# Output of a DFT surrogate

| Formula | Space group | Functional | ε2^inter(0.75 eV) |
|---|---|---|---|
| Sc2Ru5SiB2 | P4/mbm | ML-r²SCAN | 45.3 |